# room-temperature ML-estimated elastic stiffness constant C11 for Cd2TiO4
value = '220 gigapascals'